# ML estimates for materials that may not exist (not simulated directly)

- C12H8Cl3NO2S [P-1]: ML-r2SCAN+rVV10 me* 7.3 m_e
- NaLaMnAl3In3Se12 [Cm]: ML-r2SCAN+rVV10 me* 0.42 m_e